Surrogate-model predictions

Fm-3m Rb2Te(111) on P-3m1 Hf2N2S(0001) was studied in ML-r2SCAN+rVV10, where its work of separation (WoS) equals 0.4 J m-2.
the ε-GaSe(0001)/M-GdNbO4(110) interface was studied in ML-r2SCAN+rVV10, where its work of separation (WoS) equals 0.4 J m-2.
Within ML-r2SCAN+rVV10, the tetragonal Co2B(101)/face-centered cubic Au(100) interface is found to have a work of separation (WoS) of 3.1 J m-2.
Within ML-r2SCAN+rVV10, the cubic LaMg(110)/cubic Ba2MgWO6(100) interface (remark: this method failed a lab check: work of separation) is found to have a work of separation (WoS) of 1.7 J m-2.
the rhombohedral perovskite LaCuO3(01-12)/TaN(10-11) [P-62m] interface was studied in ML-r2SCAN+rVV10, where its work of separation (WoS) equals 4.7 J m-2.
Fd-3m ScNi2(110) on Pm-3m SrTiO3(110) was studied in ML-r2SCAN+rVV10 (remark: this method failed a lab check: work of separation), where its work of separation (WoS) equals 1.9 J m-2.
Within ML-r2SCAN+rVV10, the rhombohedral MoS2(0001)/tetragonal ZnGeAs2(100) interface is found to have a work of separation (WoS) of 0.2 J m-2.
Within ML-r2SCAN+rVV10, the bct In(001)/tetragonal MnF2(100) interface (remark: this method failed a lab check: work of separation) is found to have a work of separation (WoS) of 0.4 J m-2.
I4/mcm CoSn2(110) on C2/m TaAs2(20-1) was studied in ML-r2SCAN+rVV10, where its work of separation (WoS) equals 1.5 J m-2.
Within ML-r2SCAN+rVV10, the tetragonal TaRu(101)/cubic Li2AgSb(100) interface (remark: this method failed a lab check: work of separation) is found to have a work of separation (WoS) of 2.1 J m-2.
the orthorhombic Te2SO7(110)/rhombohedral KDyS2(10-14) interface was studied in ML-r2SCAN+rVV10, where its work of separation (WoS) equals 0.7 J m-2.
the A15 W(100)/zinc-blende BN(100) interface was studied in ML-r2SCAN+rVV10 (remark: this method failed a lab check: work of separation), where its work of separation (WoS) equals 4.4 J m-2.
Within ML-r2SCAN+rVV10, the hexagonal MoP(0001)/tetragonal Bi2O2Se(112) interface (remark: this method failed a lab check: work of separation) is found to have a work of separation (WoS) of 2.7 J m-2.
Within ML-r2SCAN+rVV10, the L12 NbRh3(100)/cubic CdTe(110) interface (remark: this method failed a lab check: work of separation) is found to have a work of separation (WoS) of 2.2 J m-2.
the rhombohedral KLaO2(10-14)/monoclinic BiVO4(010) interface was studied in ML-r2SCAN+rVV10, where its work of separation (WoS) equals 1.1 J m-2.
Within ML-r2SCAN+rVV10, R-3m PtCoO2(11-20) on P-6m2 NbN(10-10) is found to have a work of separation (WoS) of 2 J m-2.
the trigonal TiSe2(0001)/tetragonal Ba2Nb5O9(001) interface was studied in ML-r2SCAN+rVV10, where its work of separation (WoS) equals 1.3 J m-2.
Within ML-r2SCAN+rVV10, the hexagonal Mn5Ge3(10-10)/tetragonal RbAlF4(001) interface (remark: this method failed a lab check: work of separation) is found to have a work of separation (WoS) of 0.2 J m-2.
P63/mmc Re(0001) on P-3m1 PtTe2(0001) was studied in ML-r2SCAN+rVV10, where its work of separation (WoS) equals 1.8 J m-2.
the hexagonal HfB2(11-20)/layered perovskite Ca3Ti2O7(110) interface was studied in ML-r2SCAN+rVV10 (remark: this method failed a lab check: work of separation), where its work of separation (WoS) equals 2.5 J m-2.
the tetragonal Zr5Te4(100)/hexagonal Zr5Si3(10-10) interface was studied in ML-r2SCAN+rVV10, where its work of separation (WoS) equals 1.6 J m-2.
the cubic LaTe(100)/tetragonal Zr2Ni(211) interface was studied in ML-r2SCAN+rVV10, where its work of separation (WoS) equals 1.8 J m-2.
the cubic LaZn(100)/tetragonal BaTiO3(100) interface was studied in ML-r2SCAN+rVV10 (remark: this method failed a lab check: work of separation), where its work of separation (WoS) equals 3.1 J m-2.
Within ML-r2SCAN+rVV10, the fluorite-type PtIn2(110)/orthorhombic BaAg2(112) interface is found to have a work of separation (WoS) of 1.6 J m-2.
the cubic LaRh2(100)/B3 AlSb(100) interface was studied in ML-r2SCAN+rVV10 (remark: this method failed a lab check: work of separation), where its work of separation (WoS) equals 2.7 J m-2.
the orthorhombic IrSi(011)/face-centered cubic Th(100) interface was studied in ML-r2SCAN+rVV10, where its work of separation (WoS) equals 3.7 J m-2.
the NaCl-type TbAs(100)/cubic HoTl(100) interface was studied in ML-r2SCAN+rVV10, where its work of separation (WoS) equals 2 J m-2.
Within ML-r2SCAN+rVV10, Ce(001)/ε-TaN-structured TaN(10−11) (remark: this method has passed no lab check, and failed one on pairs that react) is found to have an interfacial cleavage energy of 3.3 J m-2.
the B1 NdSb(100)/orthorhombic VB(010) interface was studied in ML-r2SCAN+rVV10, where its work of separation (WoS) equals 2.4 J m-2.
Within ML-r2SCAN+rVV10, the cubic HoTl(110)/3C-Ag(111) interface is found to have a work of separation (WoS) of 2 J m-2.
Within ML-r2SCAN+rVV10, the hexagonal Ti(0001)/cubic LaZn(110) interface is found to have a work of separation (WoS) of 2.8 J m-2.
Within ML-r2SCAN+rVV10, Pb(111)/ZrN(001) (remark: this method has passed no lab check, and failed one on pairs that react) is found to have an interfacial cleavage energy of 1.2 J m-2.